Machine-learning estimates, not calculations

* cubic CoGa(110)/rhombohedral Pt<sub>2</sub>Te<sub>3</sub>(0001) junction: estimated r2SCAN+rVV10 work of separation 0.99 J/m²